| Formula | Symmetry | System | Theory | Remark | Result |
|---|---|---|---|---|---|
| LiMg₂AlSe₄ | #31 | - | ML-r²SCAN | - | electronic contribution to the dielectric constant from r2SCAN 4.33 |
| TaAl₅Fe₉Ge₃C | #187 | - | ML-r²SCAN | - | modulus of rigidity 83 GPa |
| glassy 44.7In₂O₃-37.9MgO-6.8Ga₂O₃-10.6WO₃ (mol%) | - | - | ML-r²SCAN+rVV10 | a learned potential made the glass | Young's modulus E 108 GPa |
| MnV₆GaFe₂O₁₅ | #2 | - | ML-r²SCAN+U | - | electron band mass 8.9 m_e |
| TiTe₂ | #166 | - | ML-r²SCAN+rVV10 | - | unscreened plasma frequency 2.73 eV |
| Sr₄Mg₂Zr₂Te₅S₅ | #36 | (Sr_Zr + Zr_Sr) defect complex, charge: 0 | ML-r²SCAN+rVV10 | - | E_f (close antisite pair) 1.59 eV |
| LaSi/Al₂O₃ | - | - | ML-r²SCAN | a learned potential made the glass; this method failed a lab check | WF_eff 3.37 eV |
| Cs3PaTe4 | Cmmm | - | ML-r²SCAN+rVV10 | - | hole effective mass 0.99 m_e |
| YGa₁₁Al | #44 | (1 0 1) facet | ML-r²SCAN | - | surface energy γ 0.60 J/m² |
| K₃Os(SO₂)(CN)₄·H₂O | #2 | - | ML-HSE06 | - | estimated Eg 3.46 eV |
| Ta₂C(101̄0) deposited on RuIn₃(001) | - | - | ML-r²SCAN+rVV10 with HSE06 band edges | this method failed a lab check | electron Schottky barrier 0.32 eV |
| Pt₃Ir/SiO₂ | - | - | ML-r²SCAN | a learned potential made the glass | unrelaxed W_sep 0.41 J/m² |